README: all listed values are machine-learned estimates of what the stated method would give and should not be cited as calculations or measurements. Some random noise has been added.

In the case of the Sn–Na complex (Sn(Si)–Na(Si)) in zircon (O4SiZr), the association energy (positive = bound) for neutral defects from estimated HSE06 is 0.5 eV.
With estimated HSE06, the binding energy Eb for neutral pair from neutral constituents (positive means attraction) for a pair made of chlorine in an interstitial position and chromium in an interstitial position in α-tin(II) oxide is -0.1 eV.
Entry for Br on P's site next to interstitial Mn in zinc-blende GaP (F-43m): estimated HSE06 binding energy (positive if they attract) (between neutral defects) = about 0.5 eV.
In estimated HSE06, the binding energy of the complex for neutral defects (positive = bound) associated with a complex of arsenic-site oxygen and gallium-site tin in zinc-blende gallium arsenide is 0.6 eV.
In the estimated HSE06 description of interstitial B next to interstitial Sc in hexagonal La2O3 (P-3m1), the binding energy (positive if they attract) (between neutral defects) is 1.7 eV.
We report the estimated HSE06 pairing energy (isolated neutral defects minus neutral pair, positive if bound) for a complex of an adsorbed titanium atom and lithium at a site normally held by W at nearest-neighbour separation in WSe$_{2}$ monolayer as about 5.6 eV.
The binding energy for neutral defects (isolated defects minus complex) obtained with estimated HSE06 for Br on As's site next to interstitial W in cubic BAs (F-43m) is 1.1 eV.
The estimated HSE06 number for the Eb for neutral defects (> 0 is attractive) of the V_O–Zr_i pair in B1 MgO is 2.90 eV.
Evaluating the association energy for neutral pair from neutral constituents (energy cost of separating the pair) for a defect pair of an arsenic substitutional on aluminum and a vacant aluminum site (As_Al–Va_Al) in alpha-Al₂O₃ (R-3c, no. 167) with estimated HSE06 gives about 7.1 eV.
For the binding energy Eb (neutral pair from neutral constituents, positive if bound) of a sulfur-on-oxygen substitution adjacent to a strontium-on-aluminum substitution in alpha-Al2O3, estimated HSE06 yields 0.11 eV.
The predicted neutral-pair binding energy (positive when the pair is more stable than its separate neutral parts) for the first-neighbour pair formed by carbon at a site normally held by Mo and bismuth occupying one S site in MoS$_{2}$ monolayer, using estimated HSE06, is 1.5 eV.
For the nearest-neighbour configuration of substitutional silicon on the Mo site and an added hydrogen atom on top of the layer in MoSe$_{2}$ monolayer, we find the estimated HSE06 binding energy (separated minus paired, all defects neutral) to be 1.8 eV.
The predicted pair binding energy for neutral pair from neutral constituents (positive if bound) for H on O's site next to interstitial vanadium in rutile GeO2 (P42/mnm), using estimated HSE06, is 2.8 eV.
For reference, the estimated HSE06 binding energy (positive if they attract) (between neutral defects) for the Ti–Si complex (Ti_i–Si_O) in alpha-alumina is 5.5 eV.
Estimated HSE06 | the Zn-Ag pair (Zn$_{\mathrm{i}}$–Ag$_{\mathrm{i}}$) in cubic scandium(III) oxide | E$_{bind}$ for neutral defects (energy released on pairing) | 0.0 eV
We consider Na on Zr's site next to interstitial Ru in monoclinic ZrO2 (P21/c), for which the estimated HSE06 binding energy (neutral defects, energy released on pairing) is about 6.3 eV.
